Surrogate-model predictions for known or invented materials (not calculations).

Ca$_2$Gd$_2$Ge$_4$O$_{13}$ [R32, no. 155]; ML-r²SCAN and HSE06; birefringence Δn 0.02
Nb$_2$O$_7$Pd$_2$ [P2$_1$, no. 4]; ML-r²SCANh, of the electrons alone, at long wavelengths; birefringence Δn 0.22
ordered Ba$_{0.2}$Sr$_{0.8}$S [Immm, no. 71]; ML-r²SCAN and r²SCAN+rVV10; birefringence Δn 0.00
LuNb$_3$O$_9$ [P2$_1$, no. 4]; ML-HSE; birefringence Δn 0.10
Mn2CoTeO6 [C2/c]; ML-r²SCAN+U and PBEsol+U; birefringence Δn 0.09
BiFe$_2$O$_6$Sc [P2, no. 3]; ML-HSE; birefringence Δn 0.10
Ca$_6$O$_8$Ti [P$\bar{1}$, no. 2]; ML-r²SCAN; birefringence Δn 0.02
O$_5$Sb$_2$Zr [P2$_1$/c, no. 14]; ML-r²SCAN; birefringence Δn 0.12
AgCaFS [P4/nmm, no. 129]; ML-HSE; birefringence Δn 0.18
BaS$_5$Zn$_4$ [I4/mmm, no. 139]; ML-HSE; birefringence Δn 0.06
Ca$_2$MgP$_2$ [Cmc2$_1$, no. 36]; ML-HSE; birefringence Δn 0.04
CaAg2CoF6 [P21/c]; ML-HSE06, on the structure from r²SCAN+U, of the electrons alone, at long wavelengths; birefringence Δn 0.01
Cs$_2$MnO$_2$ [P$\bar{3}$m1, no. 164]; ML-HSE; birefringence Δn 0.04
N$_3$NbSr$_2$ [C2/c, no. 15]; ML-r²SCAN; birefringence Δn 0.10
HBO2 [C2]; ML-r²SCAN, of the electrons alone, at long wavelengths; birefringence Δn 0.09
Cu$_3$SSe$_3$Ta [R3m, no. 160]; ML-HSE; birefringence Δn 0.03
Cl$_6$Rb$_2$Se [Fm$\bar{3}$m, no. 225]; ML-r²SCAN and r²SCAN+rVV10; birefringence Δn 0.00
MgMnO$_{12}$P$_4$ [Imma, no. 74]; ML-r²SCAN+U and HSE06; birefringence Δn 0.02
SrO2 [I4/mmm]; ML-r²SCANh, of the electrons alone, at long wavelengths; birefringence Δn 0.09
Ba8CaSn7O16 [P1]; ML-HSE; birefringence Δn 0.11
AlCrGd$_2$O$_6$ [R3, no. 146]; ML-HSE; birefringence Δn 0.04
Fr$_2$NiO$_2$ [P$\bar{3}$m1, no. 164]; ML-r²SCAN+U+rVV10 and HSE06; birefringence Δn 0.18
BiO$_6$SnTa [P$\bar{3}$1c, no. 163]; ML-r²SCAN; birefringence Δn 0.07
SrCPH$_6$I$_3$ [P$\bar{3}$c1, no. 165]; ML-r²SCAN; birefringence Δn 0.03
Ba$_6$C$_3$O$_{20}$Pb$_2$Sr$_4$ [R$\bar{3}$, no. 148]; ML-r²SCAN; birefringence Δn 0.03
Be$_4$N$_{12}$P$_6$Se [I$\bar{4}$3m, no. 217]; ML-HSE; birefringence Δn 0.00
MnNa$_2$O$_3$ [C2/m, no. 12]; ML-HSE; birefringence Δn 0.44
ZnP$_2$ (zinc diphosphide) [Pna2$_1$, no. 33]; ML-HSE; birefringence Δn 0.10
Ni$_3$O$_5$V [C2/m, no. 12]; ML-HSE; birefringence Δn 0.17
AcNdCuSbO5 [Pnma]; ML-r²SCAN, of the electrons alone, at long wavelengths; birefringence Δn 0.15
Cr$_3$KS$_5$ [C2/m, no. 12]; ML-HSE; birefringence Δn 0.35
Pb3O2(TeO4) [C2/c]; ML-HSE; birefringence Δn 0.08